Surrogate-model predictions for real and hypothetical materials

We ran ML-DFT-r2SCAN on MgSbTh (#139) and found that its plasma frequency is 3.4 eV.
When a-La$_{0.6}$Zr$_{0.4}$O$_{1.24}$N$_{0.31}$ on 4H-SiC is calculated with ML-r2SCAN with hybrid band edges (remark: a learned potential made the glass; this method failed a lab check), the electron barrier is 0.1 eV.